Surrogate-model predictions for possibly hypothetical materials.

crystal  symmetry  method  predicted band gap [eV]
K2CrO4  Pnma  ML-DD-r2SCANH  6.61
Ag₄Ge₂MgS₇  Cc, No. 9  ML-G0W0 with spin-orbit coupling  2.21